Estimates, from a fitted model

Columns: ML-estimated band gap energy [electron volts]; ML-estimated T_m [K]
potassium lanthanum chromium selenide (K3La2CrSe6): 1.60, 1361
rubidium silver praseodymium sulfide (RbAg2PrS3): 2.27, 1253
C1 Te2: 1.70, 469
Er2CoSi4O12: 4.10, 1718
Cs0.3Rb0.7EuAsS3: 1.74, 1035
cesium lithium gallium chloride (Cs0.1Li0.9GaCl4) (P2_1/c, no. 14): 6.06, 496
RbSnBr1.23Cl1.77: 2.85, 566
K6Ta1.85Nb2.15S22: 1.94, 937
K2 O6 S1 Ti1: 3.31, 1139
Ga0.95Hg0.05Sb0.98Te0.02: 0.63, 902
gallium indium arsenide (Ga0.15In0.85As): 0.50, 1165
AlP0.4Sb0.6: 1.72, 1497
europium cerium oxide (Eu0.92Ce0.08O): 1.00, 2310
rubidium beryllium antimonide (Rb2Be5Sb4): 1.01, 1275
rubidium sodium bismuth chloride (Rb2NaBiCl6): 3.19, 844
K2CuBr1.9SO4Cl0.1: 2.53, 753
barium strontium copper oxide (Ba3Sr3Cu6O14): 1.34, 1518
cesium bismuth selenide (Cs3BiSe3): 1.94, 966
Cs2NaEuCl5.1O0.9 (Fm-3m, no. 225): 2.54, 914
RbCuZrS2.92Ga0.08: 1.41, 1345
gallium indium vanadium sulfide (Ga0.95In0.05V4S8): 0.27, 1587
rubidium potassium zirconium selenide (RbKZrSe3): 1.87, 1201
cerium magnesium phosphide (CeMg3P3): 0.89, 1667
Zn6Se0.5S4.5Cl2: 2.82, 1310
Br2 O5: 3.85, 378
Ga0.99Al0.01Sb: 0.72, 961
Ge4Te2.7S0.3Se: 0.70, 844
sodium thallium oxide (Na5TlO4): 2.51, 1183
AgBi0.9Sb0.1W2O8: 2.92, 1216
H6 Mn3 O19 Sr4 Zr3: 2.27, 1485
cadmium gallium oxide (Cd0.8Ga0.2O): 2.48, 1602
Bi0.46S0.2Sb1.54Se2.8: 1.00, 867